Properties predicted by machine learning for real and hypothetical materials (not simulated directly):

According to ML-HSE, K(H2Se)(SeH) (I4cm) has a predicted minimum direct band gap of 4.1 eV.
At the ML-r2SCAN+U+rVV10 level, triclinic CuSb2F12 (P-1) shows a density-of-states mass of conduction electrons of 14 m_e.
According to ML-r²SCAN, NaZr2(PO4)3 (R-3c) has a predicted rate of change of the minimum vertical gap with the natural logarithm of volume of -2.9 eV.
At the ML-r²SCAN level, orthorhombic TaRhFeAl (Pmmm) shows a lowest unscreened intraband plasma energy over electric-field directions of 2.6 eV.